Properties predicted by machine learning (not calculations):

a-Si14Se76Te10
functional: ML-r2SCAN+D3
remark: a learned potential made the glass
energy of formation (E_form): -0.11 eV atom⁻¹

Ba2Pd3GeTl2In2 in Pm, (11-2) surface
functional: ML-r2SCAN
*CO adsorption energy ΔE from r2SCAN: -1.04 eV